Surrogate-model predictions

m-HfO2, Nb_Hf-Cu_i complex
functional: ML-HSE06
binding energy (attraction positive) for Nb_Hf(+1) + Cu_i(+1) → Nb_Hf–Cu_i(+2): 0 eV

4H-SiC, complex of the Al-on-Si substitution and the Ni_Si substitutional defect at nearest-neighbour separation
functional: ML-HSE06
binding energy (positive if they attract) (between neutral defects): 0.43 eV

α-Al2O3, Ca-on-Al substitution immediately neighbouring Sc at a site normally held by Al
functional: ML-predicted HSE06
binding energy (positive if they attract) (between neutral defects): 0.27 eV